Estimated by a model fitted to DFT

Compound	System	Theory	Remark	Result
monoclinic HfO2	Br_O-Y_Hf pair	estimated HSE06	shallow levels aren't counted	+4/+2 level, VBM-referenced 0.2 eV
4H-SiC	N on C's site next to Sc on C's site	surrogate HSE06	-	binding energy (positive if they attract) (Fermi level at the conduction band's bottom) 0.88 eV